To the reader: each result here is what a machine-learned model estimates the named functional would give, not a calculation or measurement. Some random noise has been added.

In this work, the pair binding energy (energy of the isolated neutral defects minus that of the neutral pair) for zircon, ZrSiO4 with one Te atom in place of a host O atom sitting right next to Nb substituting for Si at the ML-predicted HSE06 level is 0.28 eV.
The short answer is that the ML-predicted HSE06 pairwise binding energy for one Sb atom in place of a host O atom as a nearest neighbour of one Fe atom in an interstitial position in ZnO (remark: all defects neutral) is 1.78 eV.
[ML-predicted HSE06] The pairing energy (isolated neutral defects minus neutral pair, positive if bound) for the Cd-on-In substitution immediately neighbouring Pd at a site normally held by In in InP is 0.0 eV.
Note on the Co interstitial directly beside an interstitial Zr atom in zinc-blende GaP: defect-pair binding energy (all species neutral, positive for attraction) with ML-predicted HSE06 is 1.4 eV.
With exchange and correlation described by ML-predicted HSE06, the pair binding energy (neutral charge states, negative if unbound) for the Na-on-Zn substitution and interstitial Au side by side in zinc-blende ZnTe is about 1.0 eV.
The predicted neutral-pair binding energy for wurtzite BeO containing the Sc-on-Be substitution and substitutional Mg on the Be site as nearest neighbours, using ML-predicted HSE06, is 0.87 eV.
At the ML-predicted HSE06 level, the binding energy (energy released when two neutral defects form a neutral pair) for a single As atom replacing Hf and one Cu atom in place of a host Zr atom on neighbouring sites in HfZrO4 is about 4.2 eV.
The binding energy (cost of moving the two defects far apart, all species neutral) for a defect pair in 4H-SiC with Pd at an interstitial site next to Se on the C sublattice, according to ML-predicted HSE06, is about 1.0 eV.
The value we adopt for the ML-predicted HSE06 complex binding energy (sum of the two neutral formation energies minus that of the neutral pair) of the 1NN complex of the Bi_Se substitutional defect with the Ru adatom in monolayer WSe2 is about 1.77 eV.
This section concerns a single F adatom and the P-on-S substitution on neighbouring sites in monolayer WS2, whose complex binding energy (sum of the two neutral formation energies minus that of the neutral pair) in ML-predicted HSE06 is about 3.1 eV.
We report the ML-predicted HSE06 defect-pair binding energy (all species neutral, positive for attraction) for the Ag-on-Ga substitution immediately neighbouring the N_i defect in β-Ga2O3 as about 1.9 eV.
This section concerns a pair of adjacent defects in zinc-blende ZnTe comprising Br substituting for Te and an extra Na atom between lattice sites, whose complex binding energy (sum of the two neutral formation energies minus that of the neutral pair) in ML-predicted HSE06 is 0.3 eV.
Next is a pair of adjacent defects in zinc-blende GaAs comprising an interstitial Ta atom and Fe at a site normally held by Ga, where ML-predicted HSE06 puts the binding energy (energy released when two neutral defects form a neutral pair) at 2.2 eV.
The ML-predicted HSE06 prediction for the pair binding strength (energy by which the neutral pair lies below its separate neutral constituents) of the nearest-neighbour pair of La on the In sublattice and the Pd interstitial in zinc-blende InP is 0.8 eV.
The ML-predicted HSE06 neutral-pair binding energy for BN (P63/mmc) with the Cr-on-B substitution sitting right next to an interstitial Sc atom is 3.00 eV.
